Task: estimate the ML-r2SCAN meta-GGA result for NbCo₂ on top of α-Ga₂O₃(0001).
Answer: interface energy 0.3 J/m²

Q: What does ML-r2SCAN with HSE06 band edges give for Hᵢ in BrHoMoO₄ (#12) (remark: further charges may be stable; 4f levels left out)?
A: The transition level above valence band (+1/0) is 1.8 eV.

Q: What does ML-r2SCAN meta-GGA give for Au₅Cs₄Rb (#15)?
A: The mean lattice thermal conductivity with one isotope of each element at 300 K by the Boltzmann equation in r2SCAN is 0.30 W/(m K).

Q: What does ML-r2SCAN meta-GGA give for AgO₃PbY₂ (#166)?
A: The resistivity at 300 K is 38 μΩ cm.

Task: estimate the ML model of a learned potential result for amorphous Ge34S66.
Answer: density 2.5 g/cm³

Task: estimate the ML-r2SCAN+rVV10 result for FrMgSb (#129).
Answer: electron effective mass 0.24 m_e

Q: What does ML-r2SCAN meta-GGA give for one silver and one indium atom with their lattice sites swapped in AgInS₂ (#161) (charge: 0)?
A: The energy to exchange two nearby atoms is 0.7 eV.

Task: estimate the ML-r2SCAN+rVV10 result for R-3m SrNiF6(10-10) on P63mc Ru7B3(0001) (remark: this method failed a lab check).
Answer: work of separation 2.5 J/m²

Q: What does ML-r2SCAN meta-GGA give for the (010) BeCu₄S₇Sn₂ surface (#9)?
A: The ionization potential is 5.3 eV.

Q: What does ML-r2SCAN+rVV10 give for amorphous Ti64Nb24Ba12 oxide (remark: a learned potential made the glass)?
A: The formation energy is -3.2 eV/atom.

Q: What does ML-HSE06 hybrid DFT give for FeMg₄NiO₄S₆ (#1)?
A: The electronic permittivity is 5.3.

Q: What does ML-r2SCAN meta-GGA give for non-crystalline Ge₃₈Se₂₈Te₃₄ (remark: a learned potential made the glass)?
A: The static dielectric constant is 19.

Task: estimate the ML-r2SCAN meta-GGA result for CeInLiSn (#8).
Answer: shear modulus 32 GPa

Q: What does ML-r2SCAN meta-GGA give for the (111) AgHgLaSSe₂ surface (#62)?
A: The ionization potential is 5.3 eV.

Q: What does ML-r2SCAN+rVV10 with HSE06 band edges give for the TiO₂(110) [P4₂/mnm]/BaSnO₃(100) [Pm3̄m] interface?
A: The valence offset (film less substrate) is 0.2 eV.

Task: estimate the ML-r2SCAN+rVV10 result for C₈H₆ClNO₄ (#2).
Answer: predicted band gap 2.4 eV

Task: estimate the ML-HSE06 with spin-orbit coupling where it matters, averaged at 300 K, over all directions result for Cu₂Ga₂S₃Se (#5).
Answer: mean hole mass in HSE06 0.7 mₑ

Q: What does ML-HSE06 hybrid DFT give for CoInSc₄ (#71)?
A: The predicted band gap is 0.0 eV.

Task: estimate the ML-HSE06 hybrid DFT result for non-crystalline Ge₄₃S₂₃Se₉Si₂₅ (remark: a learned potential made the glass).
Answer: predicted gap without tail states 1.8 eV

Q: What does ML-r2SCAN+rVV10 give for non-crystalline Al₀.₇₆Y₀.₁₂Zr₀.₀₈Si₀.₀₄O₁.₅₆ (remark: a learned potential made the glass)?
A: The Young's modulus is 142 GPa.

Task: estimate the ML-r2SCAN+rVV10 result for C₁₄H₂₆Cl₄Hg₂N₂O₄P₂S₂ (#2).
Answer: hole mass 7 m_e

Task: estimate the ML-r2SCAN on a learned potential's paths result for oxygen diffusion via vacancies in Hf₃O₈Ti (#1) (ion charge: -2, path: the easiest).
Answer: migration barrier 0.7 eV

Task: estimate the ML-r2SCAN meta-GGA result for the (010) surface of Sc3RuN4 (Immm).
Answer: surface energy 1.3 J/m2

Task: estimate the ML-r2SCAN+rVV10 with HSE06 band edges result for the SrO(001)/Cr(110) interface.
Answer: electron barrier 1.6 eV